# ML estimates for real and hypothetical materials

* BaZnGe<sub>2</sub>(0 0 1) surface (Cmcm): ML-r²SCAN work function Φ 3.3 eV
* Sc<sub>4</sub>Ni<sub>3</sub>Cu(1 1 3) surface (P4/mmm): ML-r²SCAN work function Φ 3.4 eV
* Rb<sub>5</sub>PtAs<sub>2</sub>(10-13) surface (P6<sub>3</sub>/mmc): ML-r2SCAN+rVV10 work function Φ 1.9 eV
* LiCa<sub>3</sub>Rh<sub>6</sub>O<sub>15</sub>(1 0 0) surface (P-4m2): ML-r²SCAN work function Φ 4.7 eV
* Sr3In2GeSi (Imm2), (010) surface: ML-r²SCAN work function Φ 2.3 eV
* SrPdAl(1 1 -1) surface (Cm): ML-r²SCAN work function Φ 2.6 eV
* Ag<sub>15</sub>Pd<sub>5</sub>Au<sub>8</sub>(1 1 0) surface (F-43m): ML-r²SCAN work function Φ 4.6 eV
* Ca<sub>2</sub>Ni<sub>2</sub>Zn(0 1 0) surface (Immm): ML-r²SCAN work function Φ 3.1 eV
* PtAl(3 1 -3) surface (C2/m): ML-RPBE work function Φ 4.6 eV
* Ba<sub>3</sub>Pd<sub>3</sub>Cd<sub>2</sub>(0 0 1) surface (Cmcm): ML-r²SCAN work function Φ 2.6 eV
* ThHf<sub>2</sub>N<sub>2</sub>(01-18) surface (R-3m): ML-r²SCAN work function Φ 2.8 eV
* ThRh<sub>3</sub>As<sub>2</sub>(0 1 0) surface (C2/m): ML-r²SCAN work function Φ 4.1 eV
* Mo<sub>2</sub>In(0 1 0) surface (Fddd): ML-r²SCAN work function Φ 4.4 eV
* Ba<sub>6</sub>Pd<sub>2</sub>Mg(1 0 -2) surface (P2<sub>1</sub>): ML-r²SCAN work function Φ 2.3 eV
* La4Pt9Al24 (P21/m), (20-1) surface: ML-r²SCAN work function Φ 4.0 eV
* TiV<sub>2</sub>Mo(1 2 3) surface (Immm): ML-r²SCAN work function Φ 4.5 eV
* Hf4N5 (I4/m), (130) surface: ML-r²SCAN work function Φ 2.6 eV
* HfTiAu<sub>4</sub>Ga<sub>2</sub>(1 1 1) surface (P4/mmm): ML-GGA-PBEsol work function Φ 4.6 eV
* TiS<sub>5</sub>Al<sub>2</sub>(01-18) surface (R-3m): ML-r²SCAN work function Φ 6.0 eV
* Zr9In2Sn8 (P1), (11-1) surface: ML-r²SCAN work function Φ 4.1 eV
* Zr<sub>3</sub>Mo<sub>4</sub>Si<sub>4</sub>(1 2 1) surface (Immm): ML-r²SCAN work function Φ 4.3 eV
* YMg<sub>6</sub>Zn<sub>6</sub>(1 2 1) surface (Immm): ML-r²SCAN work function Φ 3.8 eV
* Pt<sub>3</sub>Co<sub>2</sub>Ga<sub>2</sub>(1 1 2) surface (Ibam): ML-r²SCAN work function Φ 4.9 eV
* YMg<sub>4</sub>Ag<sub>5</sub>(1 1 3) surface (P4/mmm): ML-r²SCAN work function Φ 3.7 eV